Machine-learning estimates, not calculations

At the ML-r2SCAN+rVV10 level, Pbcn ditungsten carbide (111)/P42/mnm titanium dioxide (100) (remark: this method failed a lab check: work of separation) shows a W_sep of 1.94 J m⁻².
According to ML-r2SCAN+rVV10, Ca(111) on Si-ended Mo5Si3(110) (W5Si3 structure) (remark: this method has passed no lab check, and failed one on pairs that react) has a W_sep of 2.25 J m⁻².
At the ML-r2SCAN+rVV10 level, Pnma hafnium monosilicide (210)/Fm-3m cesium tellurium chloride (100) (remark: this method failed a lab check: work of separation) shows a W_sep of 0.41 J m⁻².
At the ML-r2SCAN+rVV10 level, P42/mnm magnesium fluoride (101)/R-3m cesium dichloroiodide (01-12) shows a W_sep of 0.27 J m⁻².
According to ML-r2SCAN+rVV10, Fm-3m scandium antimonide (100)/F-43m gallium nitride (100) (remark: this method failed a lab check: work of separation) has a W_sep of 2.39 J m⁻².
At the ML-r2SCAN+rVV10 level, Fm-3m iridium (111)/Fm-3m dirhodium phosphide (100) shows a W_sep of 4.92 J m⁻².
At the ML-r2SCAN+rVV10 level, the yttrium (0001)/tantalum pentoxide (111) (B-type pentoxide structure) interface (remark: this method failed a lab check: a work of adhesion's change between two substrates) shows a W_sep of 2.67 J m⁻².
At the ML-r2SCAN+rVV10 level, Fm-3m lead (100)/Fm-3m rubidium hydride (100) (remark: this method failed a lab check: work of separation) shows a W_sep of 0.38 J m⁻².